Estimated by a model fitted to DFT

Compound & Method & Remark & Work of separation [J/m²] \\
\hline
P63/m Sr3GaN3(0001) on Fm-3m BaF2(111) & ML-predicted r2SCAN+rVV10 & - & 0.86 \\
KCl(110) (Fm$\bar{3}$m)/PbSe(100) (Fm$\bar{3}$m) & ML-predicted r2SCAN+rVV10 & - & 0.34 \\
TmAu(110) (Pm$\bar{3}$m)/CsAuCl$_{3}$(001) (I4/mmm) & ML-predicted r2SCAN+rVV10 & this method failed a lab check: work of separation & 1.15 \\
LaAlO$_{3}$(110) (Pm$\bar{3}$m)/CsCuO(100) (Cmcm) & ML-predicted r2SCAN+rVV10 & - & 0.83 \\
YAg(111) (Pm$\bar{3}$m)/CuAu$_{3}$(111) (Pm$\bar{3}$m) & ML-predicted r2SCAN+rVV10 & - & 3.25 \\
Pnma FeB(110) on Fd-3m ZnRh2O4(110) & ML-predicted r2SCAN+rVV10 & this method failed a lab check: work of separation & 3.19 \\
RbI(110) (Fm$\bar{3}$m)/BaNiF$_{6}$(11$\bar{2}$0) (R$\bar{3}$m) & ML-predicted r2SCAN+rVV10 & - & 0.4 \\
Pb(100) (Fm$\bar{3}$m)/NaF(100) (Fm$\bar{3}$m) & ML-predicted r2SCAN+rVV10 & this method failed a lab check: work of separation & 0.24 \\
Pm-3m TbMg(111) on Im-3m W(110) & ML-predicted r2SCAN+rVV10 & - & 3.19 \\
I41/amd Sn(110) on R-3 BaSnF6(01-12) & ML-predicted r2SCAN+rVV10 & this method failed a lab check: work of separation & 0.65 \\
Ta$_{2}$N(11$\bar{2}$$\bar{1}$) (P$\bar{3}$1m)/PdCoO$_{2}$(0001) (R$\bar{3}$m) & ML-predicted r2SCAN+rVV10 & - & 5.46 \\
RhTe(10$\bar{1}$0) (P6$_{3}$/mmc)/HfO$_{2}$(110) (Pca2$_{1}$) & ML-predicted r2SCAN+rVV10 & this method failed a lab check: work of separation & 0.52 \\
Ru$_{7}$B$_{3}$(10$\bar{1}$0) (P6$_{3}$mc)/Li$_{2}$CN$_{2}$(101) (I4/mmm) & ML-predicted r2SCAN+rVV10 & this method failed a lab check: work of separation & 1.2 \\
V$_{8}$N(100) (P4$_{2}$/mnm)/Ti$_{5}$Si$_{4}$(001) (P4$_{1}$2$_{1}$2) & ML-predicted r2SCAN+rVV10 & - & 4.51 \\
Rh(110) (Fm$\bar{3}$m)/WSi$_{2}$(101) (I4/mmm) & ML-predicted r2SCAN+rVV10 & - & 5.15 \\
HfN(100) (Fm$\bar{3}$m)/Cu$_{2}$ZnSnSe$_{4}$(100) (I$\bar{4}$) & ML-predicted r2SCAN+rVV10 & this method failed a lab check: work of separation & 1.55 \\
Sb(0001) (R$\bar{3}$m)/Pt(110) (Fm$\bar{3}$m) & ML-predicted r2SCAN+rVV10 & - & 2.61 \\
RbLaS2(10-14) (R-3m)/Sr3Ti2O7(001) (I4/mmm) & ML-predicted r2SCAN+rVV10 & - & 0.63 \\
Co(100) (Fm$\bar{3}$m)/La$_{2}$Sn$_{2}$O$_{7}$(100) (Fd$\bar{3}$m) & ML-predicted r2SCAN+rVV10 & this method failed a lab check: work of separation & 1.46 \\
W(100) (Im$\bar{3}$m)/BaSe(100) (Fm$\bar{3}$m) & ML-predicted r2SCAN+rVV10 & this method failed a lab check: work of separation & 1.34 \\
Zr(0001) (P6$_{3}$/mmc)/ScRh$_{3}$(111) (Pm$\bar{3}$m) & ML-predicted r2SCAN+rVV10 & - & 4.77 \\
AuSn(10$\bar{1}$0) (P6$_{3}$/mmc)/TiSi$_{2}$(010) (Cmcm) & ML-predicted r2SCAN+rVV10 & - & 2.07 \\
Pd$_{3}$Sn(100) (Pm$\bar{3}$m)/YAg(110) (Pm$\bar{3}$m) & ML-predicted r2SCAN+rVV10 & - & 3.7 \\
SrSnO$_{3}$(010) (Pnma)/TiCoSb(100) (F$\bar{4}$3m) & ML-predicted r2SCAN+rVV10 & - & 2.46 \\